Task: estimate the ML-HSE result for the point defect Sn_i in tetragonal La6MgSnO12 (space group I-42d) (remark: further charges may be stable).
Answer: (+/0) CTL above the VBM 3.5 eV

Task: estimate the ML-HSE result for Mg on Cu's site in Cu3Fe2GaSe6 (space group C2) (remark: further charges may be stable).
Answer: (+/0) CTL above the VBM 1.1 eV

Q: What does ML-r2SCAN with HSE06 band edges give for N on S's site in Co2Ge3S3 (space group R-3) (remark: further charges may be stable)?
A: The (+/0) CTL above the VBM is 0.0 eV.

Q: What does ML-r2SCAN with HSE06 band edges give for the point defect Ba_Ca in orthorhombic CaAgSb (space group Pnma) (remark: further charges may be stable)?
A: The (+/0) CTL above the VBM is 0.0 eV.

Task: estimate the ML-HSE result for the point defect Vac_O in orthorhombic AgZnVO4 (space group Pnma) (remark: further charges may be stable).
Answer: (+/0) CTL above the VBM 2.0 eV

Q: What does ML-r2SCAN+rVV10 with HSE06 band edges give for C on As's site in K3Ag3As2 (space group R-3m) (remark: further charges may be stable)?
A: The (+/0) CTL above the VBM is 0.3 eV.

Task: estimate the ML-r2SCAN+rVV10 with HSE06 band edges result for P on As's site in Sr4SbAsO (space group I4mm) (remark: further charges may be stable).
Answer: (+/0) CTL above the VBM 0.0 eV

Q: What does ML-r2SCAN with HSE06 band edges give for the point defect In_Cd in monoclinic Cd(HF)(AsF6)2 (space group P2_1/c) (remark: further charges may be stable)?
A: The (+/0) CTL above the VBM is 5.6 eV.